The room-temperature ML-estimated Debye temperature for Ca4SrAg2N4 is approximately 390 K. The room-temperature ML-estimated Debye temperature for In0.59Sb0.41 is approximately 170 K. The room-temperature ML-estimated Debye temperature for SrAu4Ge12 is approximately 260 K. The room-temperature ML-estimated Debye temperature for AlTiC2W2 is approximately 340 K. The room-temperature ML-estimated Debye temperature for Co6Nb6C is approximately 430 K. The room-temperature ML-estimated Debye temperature for Tm0.75Y0.25CuAs2 is approximately 240 K. The room-temperature ML-estimated Debye temperature for VBr is approximately 200 K. The room-temperature ML-estimated Debye temperature for CuRh2Se3.88Te0.12 is approximately 190 K. The room-temperature ML-estimated Debye temperature for SmP2Rh2 (Fddd) is approximately 340 K. The room-temperature ML-estimated Debye temperature for NdNb6Si2NiGe is approximately 540 K. The room-temperature ML-estimated Debye temperature for Ni0.6Ga0.4 is approximately 230 K.